KNa2Li3SbAs (C2/c) by ML-r2SCAN -> effective mass (holes) 0.69 m_e
RhLuSBr4 (C2/c) by ML-r²SCAN, averaged at 300 K, over all directions -> average hole effective mass 2.72 m_e